A fitted model's guesses for materials that may not exist (not first-principles results).

triclinic Co6GaAl2Ti3 (P1, No. 1); ML-DFT-r2SCAN; bare conduction-electron plasma energy Ep: 2.76 eV
trigonal GaZn3Rh (P-3m1, No. 164); ML-DFT-r2SCAN; daylight transmittance of a 10 nm film: 28.3 %